Estimated by a model fitted to DFT

{"compound": "beta-Ga2O3", "space_group": "C2/m", "system": "Al on Ga's site next to Mn on Ga's site", "method": "ML-estimated HSE06 hybrid DFT", "E_bind ((Al_Ga–Mn_Ga)[1-] from Al_Ga[0] + Mn_Ga[1-], positive means attraction) [eV]": -0.01}
{"compound": "diamond-cubic Ge", "system": "Ni_Ge-S_Ge", "method": "ML-estimated HSE06 hybrid DFT", "E_bind (Fermi energy at the conduction band edge, positive means attraction) [eV]": 0.97}
{"compound": "m-HfO2", "system": "V_Hf-Cu_i", "method": "ML-predicted HSE06 hybrid DFT", "remark": "shallow levels aren't counted", "Ec − ε(1-/1+) [eV]": 4.27}
{"compound": "low quartz (SiO2)", "system": "Y_Si-Zn_Si", "method": "ML-predicted HSE06 hybrid DFT", "E_bind ((Y_Si–Zn_Si)[3-] from Y_Si[1-] + Zn_Si[2-], positive means attraction) [eV]": -1.76}
{"compound": "fcc Pt", "space_group": "Fm-3m", "system": "diffusion of the B_Pt-V_Pt complex", "method": "surrogate r2SCAN meta-GGA", "migration barrier [eV]": 0.75}
{"compound": "alpha-Al2O3", "system": "F_O-O_i", "method": "ML-predicted HSE06 hybrid DFT", "remark": "shallow levels aren't counted", "ε(3-/1-) − Ev [eV]": 8.06}
{"compound": "wurtzite ZnO", "space_group": "P63mc", "system": "Zr on Zn's site next to a vacancy of O", "method": "ML-HSE06 hybrid DFT", "E_bind ((Zr_Zn–V_O)[4+] from Zr_Zn[2+] + V_O[2+], positive means attraction) [eV]": -1.85}
{"compound": "2H-WS2", "space_group": "P63/mmc", "system": "Cl on S's site next to Se on S's site", "method": "surrogate HSE06 hybrid DFT", "E_bind ((Cl_S–Se_S)[0] from Cl_S[0] + Se_S[0], positive means attraction) [eV]": -0.04}
{"compound": "cubic GaP", "system": "Cr_i-H_i", "method": "ML-predicted HSE06 hybrid DFT", "remark": "shallow levels aren't counted", "ε(1+/2+) − Ev [eV]": 0.28}
{"compound": "2H-MoS2", "space_group": "P63/mmc", "system": "Hf on Mo's site next to Ta on Mo's site", "method": "ML-HSE06 hybrid DFT", "E_bind (neutral pair from neutral constituents, positive means attraction) [eV]": -0.03}
{"compound": "antiferrodistortive TiSrO3", "system": "Al_Ti-Mo_Sr", "method": "estimated HSE06 hybrid DFT", "remark": "shallow levels aren't counted", "ε(1+/2+) − Ev [eV]": 1.72}
{"compound": "cubic Y2O3", "system": "Cl_O-Li_i", "method": "surrogate HSE06 hybrid DFT", "remark": "shallow levels aren't counted", "ε(0/1+) − Ev [eV]": 4.84}